According to ML-r²SCAN+rVV10, HfSiS/1L-WSi$_{2}$N$_{4}$ has an unrelaxed interfacial cleavage energy of 0.32 J/m2.
According to ML-r²SCAN+rVV10, Au(110)/1L-SnO has an unrelaxed interfacial cleavage energy of 1.25 J/m2.
According to ML-r²SCAN+rVV10, Ag(100)/1L-antimonene has an unrelaxed interfacial cleavage energy of 0.89 J/m2.
According to ML-r²SCAN+rVV10, Cr(110)/1L-ZrNCl has an unrelaxed interfacial cleavage energy of 0.88 J/m2.
At the ML-r²SCAN+rVV10 level, Ir(100)/1L-WSSe (Se side down) shows an unrelaxed interfacial cleavage energy of 1.41 J/m2.
According to ML-r²SCAN+rVV10, monolayer ZrS2 on CoSi2(110) has an unrelaxed interfacial cleavage energy of 0.78 J/m2.
At the ML-r²SCAN+rVV10 level, AuAl$_{2}$(111)/1L-ZrS$_{2}$ shows an unrelaxed interfacial cleavage energy of 1.03 J/m2.
At the ML-r²SCAN+rVV10 level, TaN(110)/1L-α-In$_{2}$Se$_{3}$ (octahedral In down) shows an unrelaxed interfacial cleavage energy of 4.54 J/m2.
At the ML-r²SCAN+rVV10 level, Au(110)/1L-arsenene shows an unrelaxed interfacial cleavage energy of 1.00 J/m2.
At the ML-r²SCAN+rVV10 level, TiC(100)/1L-HfSe$_{2}$ shows an unrelaxed interfacial cleavage energy of 0.48 J/m2.
According to ML-r²SCAN+rVV10, Nb$_{2}$CS$_{2}$/1L-MoSSe (S side down) has an unrelaxed interfacial cleavage energy of 0.35 J/m2.
According to ML-r²SCAN+rVV10, Cu(100)/1L-phosphorene has an unrelaxed interfacial cleavage energy of 1.61 J/m2.